Approximate values from a learned model for possibly hypothetical materials (not simulated directly):

When the (101) surface plane of Ce₅ZrN₅ (C2/m) is calculated with ML-r2SCAN, the WF is 2.13 eV.